All results below come from a machine-learned surrogate that estimates what the named method would give; none is a calculation or measurement. Some random noise has been added.

ML-predicted r²SCAN+rVV10 relaxed interfacial work of separation for a film of Mo(110) on B-terminated TiB2(0001) with S at 0.61 monolayer coverage at the interface (remark: this method has passed no lab check, and failed one on pairs that react): about 0.6 J m-2.
System: the Cu(001)/RuB2(110) boundary decorated with Si impurities at 1.1e15 cm⁻² (remark: this method has passed no lab check, and failed one on pairs that react); functional: ML-predicted r²SCAN+rVV10; impurity-modified work of separation: 3.02 J m-2.
According to ML-predicted DFT-r2SCAN, the work of adhesion (energy per area to part the interface into relaxed surfaces, leaving the impurity where the energy is lower) for In(101)/WSi2(001) with 8.5 atoms/nm² of S between film and substrate (remark: not checked against measurements) equals 0.5 J m-2.
The work of separation obtained with ML-predicted r²SCAN+rVV10 for the Rh(111)/ZrSiO4(100) stack with S at a dose of 5.1e14 cm^-2 between the layers (remark: this method failed a lab check: a work of adhesion's change between two substrates) is about 0.4 J m-2.
Applied to the interface between Mg(0001) and W-terminated W2B(001) containing 0.30 ML of S (remark: this method has passed no lab check, and failed one on pairs that react), ML-predicted r²SCAN+rVV10 gives the relaxed separation work (lower of the values for leaving the impurity on the film or on the substrate) as 2.0 J m-2.
What does ML-predicted DFT-r2SCAN give for the relaxed film-substrate work of separation of Cu(001) on α-cristobalite-type SiO2(101) with 8.6 atoms of N per square nanometre where the two meet (remark: not checked against measurements)? 0.1 J m-2.
Note on the In(101)-on-MoN(0001) interface carrying S at a coverage of 0.92 ML (remark: not checked against measurements): relaxed separation work (lower of the values for leaving the impurity on the film or on the substrate) with ML-predicted DFT-r2SCAN is 1.0 J m-2.
